Estimates, from a fitted model

Columns: ML-estimated formation enthalpy [eV/atom]; ML-estimated Debye temperature [kelvin]
spinel CdCo₂O₄: -1.35 437
Zn2SiS4: -0.97 340
Y3Co5Ge4: -0.64 404
Ba₂CeI₈: -1.80 122
CuS₂Ni: -0.40 303
Cu(GaO₂)₂: -1.85 517
La5N3: -1.25 246
AlIn₂: 0.01 168
Y₃H₈: -0.65 512
TmSb₀.₂As₀.₈: -1.50 275
EuAl3: -0.35 345
ScMn: -0.16 377
Cr₂MgTe₄: -0.58 210
orthorhombic SiS₂H₄O₁₀ (No. 70): -1.63 439
ZnH₂F₂O: -1.85 408
WSO5: -1.70 271
LiTcO4: -1.70 304
Ru₂O₃: -1.00 533
Gd3ErMg2Cu4: -0.25 192
ScBr₃: -1.99 165
Li₁₀Mo₃CN₁₀: -0.70 455
MgGa₄O₇: -2.43 487
TlFeSeCl4: -0.88 149
P42/mnm Na3Tl2: -0.15 155